{"compound": "orthorhombic Cs8I3Br6", "space_group": "Pmm2", "method": "ML-r²SCAN+rVV10", "effective mass of holes [m₀]": 6.2}
{"compound": "monoclinic Na2CuO2F", "space_group": "C2/m", "method": "ML-r2SCAN meta-GGA", "effective mass of holes [m₀]": 4.1}
{"compound": "monoclinic KHgVCl6", "space_group": "C2", "method": "ML-r²SCAN+U+rVV10", "effective mass of holes [m₀]": 11.9}
{"compound": "monoclinic C12H8CdI2N2", "space_group": "C2/c", "method": "ML-r²SCAN+rVV10", "effective mass of holes [m₀]": 3.3}
{"compound": "monoclinic KMoHP2O9", "space_group": "P2_1/c", "method": "ML-r2SCAN meta-GGA", "effective mass of holes [m₀]": 10.2}
{"compound": "tetragonal KLaCu2F8", "space_group": "I422", "method": "ML-r2SCAN meta-GGA", "effective mass of holes [m₀]": 31.5}
{"compound": "Rb2NiPt2S4", "space_group": "Fmmm", "method": "ML-r²SCAN+rVV10", "effective mass of holes [m₀]": 2.17}
{"compound": "monoclinic LiCd2InS4", "space_group": "Cm", "method": "ML-r2SCAN meta-GGA", "effective mass of holes [m₀]": 0.99}